Nd₃Se₆Y possesses an ML-estimated fundamental band gap of 2.0 eV.

One useful number: Ba₂Sb₄Te₃O₁₈ has an ML-estimated band gap of 3.67 electron volts.

Meanwhile, the ML-estimated energy gap of Cd₀.₃Mg₀.₇Cr₂O₄ is 2.4 electronvolts.

At ambient conditions the ML-estimated energy gap of Tl₀.₉₉Rb₀.₀₁Cl is 3.5 eV.